Estimates, from a fitted model

ML-estimated volume per atom [Å³/atom]:
Y5CoSO2 = 19.1
RbNaVOF5 = 15.8
Ba3Be2O5 = 15.7
Cs2Mg2H2I4Br2S = 33
NaH5Se2S2O3 = 14.1
NaOS2 = 20
Sr2NdReO6 = 14.3
YHgPd = 21
Fe4Cu5 (No. 12) = 12.0
ordered Mg0.2Zn0.8S = 20
Ca2MnCoO5 = 11.6
LaNO4 (No. 14) = 13.1
Nd3BaO = 30
Ba2FeGe2O7 = 16.4
Nd2FeAlO6 = 11.3
MgFe4CoO8 = 10.6